Estimates for ideal, clean interfaces

We ran ML-r2SCAN+rVV10 on cubic YB12(100) on top of scheelite CaWO4(001) (remark: this method failed a lab check: work of separation) and found that its work of separation W_sep is 1.45 J/m2.
When Pt(001) on ZrO2(100) (polar orthorhombic hafnia structure) is calculated with ML-r2SCAN+rVV10 (remark: this method failed a lab check: a work of adhesion's change between two substrates), the work of separation W_sep is 1.47 J/m2.
We ran ML-r2SCAN+rVV10 on cubic Yb(110) on top of loellingite FeAs2(010) (remark: this method failed a lab check: work of separation) and found that its work of separation W_sep is 2.35 J/m2.
When cubic Mo3Ge(100) on top of rhombohedral BaSnF6(10-10) is calculated with ML-r2SCAN+rVV10 (remark: this method failed a lab check: work of separation), the work of separation W_sep is 0.71 J/m2.
When hexagonal Dy(10-11) on top of cubic MgAg(110) is calculated with ML-r2SCAN+rVV10, the work of separation W_sep is 1.94 J/m2.
When Fm-3m Co2FeGa(100) on Pm-3m CsCl(110) is calculated with ML-r2SCAN+rVV10 (remark: this method failed a lab check: work of separation), the work of separation W_sep is 0.44 J/m2.
We ran ML-r2SCAN+rVV10 on hexagonal TaSi2(10-10) on top of cubic K2Se(110) (remark: this method failed a lab check: work of separation) and found that its work of separation W_sep is 1.08 J/m2.
When Pnma Ni2Ge(101) on C2/c SrAl4O7(100) is calculated with ML-r2SCAN+rVV10 (remark: this method failed a lab check: work of separation), the work of separation W_sep is 0.74 J/m2.
When L21 Co2FeAl(110) on top of orthorhombic antiperovskite Sr3SiO(100) is calculated with ML-r2SCAN+rVV10 (remark: this method failed a lab check: work of separation), the work of separation W_sep is 1.39 J/m2.
We ran ML-r2SCAN+rVV10 on rock-salt HoAs(100) on top of cubic ZnAl2O4(100) (remark: this method failed a lab check: work of separation) and found that its work of separation W_sep is 1.9 J/m2.
When body-centered tetragonal In(101) on top of rhombohedral NiS(11-20) is calculated with ML-r2SCAN+rVV10, the work of separation W_sep is 1.19 J/m2.
We ran ML-r2SCAN+rVV10 on rhombohedral Y6WO12(01-12) on top of orthorhombic ZnSiN2(100) and found that its work of separation W_sep is 1.9 J/m2.
We ran ML-r2SCAN+rVV10 on P63/mmc AuSn(10-11) on I4/mmm Pt2Si(112) and found that its work of separation W_sep is 2.04 J/m2.
When Im-3m Nb(111) on I4/mcm V5Si3(101) is calculated with ML-r2SCAN+rVV10, the work of separation W_sep is 4.43 J/m2.
When orthorhombic Nb2C(100) on top of orthorhombic InI(010) is calculated with ML-r2SCAN+rVV10 (remark: this method failed a lab check: work of separation), the work of separation W_sep is 2.11 J/m2.
We ran ML-r2SCAN+rVV10 on Co(0001) on Mo2B(101) (CuAl2 structure) (remark: this method has passed no lab check, and failed one on pairs that react) and found that its work of separation W_sep is 4.48 J/m2.
When D022 NbGa3(112) on top of TaN(10-11) (P-62m) is calculated with ML-r2SCAN+rVV10, the work of separation W_sep is 2.67 J/m2.
We ran ML-r2SCAN+rVV10 on NaTl-type LiGa(111) on top of hexagonal Y5Ge3(0001) and found that its work of separation W_sep is 1.5 J/m2.
When tetragonal HfH2(101) on top of hexagonal CaIn2P2(0001) is calculated with ML-r2SCAN+rVV10 (remark: this method failed a lab check: work of separation), the work of separation W_sep is 1.63 J/m2.
When the K(110)/CaF2(111) interface is calculated with ML-r2SCAN+rVV10 (remark: this method failed a lab check: a work of adhesion's change between two substrates), the work of separation W_sep is 0.32 J/m2.
We ran ML-r2SCAN+rVV10 on C2/c Pd5B2(100) on Fm-3m Rb2O(111) (remark: this method failed a lab check: work of separation) and found that its work of separation W_sep is 0.67 J/m2.
When P63mc MoN(10-10) on Pm-3m Ni3Ge(100) is calculated with ML-r2SCAN+rVV10, the work of separation W_sep is 4.36 J/m2.
We ran ML-r2SCAN+rVV10 on I4/mmm ZrH2(101) on Fd-3m NdMg2(110) and found that its work of separation W_sep is 1.71 J/m2.
We ran ML-r2SCAN+rVV10 on orthorhombic PdSi(011) on top of tetragonal Nb4N5(100) and found that its work of separation W_sep is 1.93 J/m2.